Machine-learning estimates, not calculations

C in Fd-3m, interstitial C next to interstitial Cu / ML-predicted DFT-HSE06 (remark: shallow levels aren't counted) / transition level above valence band (0/-1) 3.49 eV
wurtzite BeO in P6₃mc, #186, In(Be)-V(O) / estimated DFT-HSE06 (remark: shallow levels aren't counted) / transition level above valence band (+1/0) 6.53 eV
HfO₂ in Pca2₁, #29, Mg(Hf)-Niᵢ / surrogate DFT-HSE06 (remark: shallow levels aren't counted) / transition level above valence band (0/-1) 2.88 eV
monoclinic ZrO₂ in P2₁/c, #14, Ta replacing Zr adjacent to the vanadium interstitial / ML-estimated DFT-HSE06 (remark: shallow levels aren't counted) / transition level above valence band (0/-1) 4.78 eV
cubic BAs, As(B)-Naᵢ / ML-DFT-HSE06 (remark: shallow levels aren't counted) / transition level above valence band (+3/+2) 0.2 eV
β-Si₃N₄ in P6₃/m, #176, P(N)-P(Si) / ML-DFT-HSE06 (remark: shallow levels aren't counted) / transition level above valence band (-1/-3) 4.96 eV
alpha-GaN, Feᵢ-Gaᵢ / ML-estimated DFT-HSE06 (remark: shallow levels aren't counted) / transition level above valence band (+5/+4) 0.09 eV
sinoite (Si₂N₂O), Cᵢ-Naᵢ / ML-estimated DFT-HSE06 (remark: shallow levels aren't counted) / transition level above valence band (+2/+1) 1.32 eV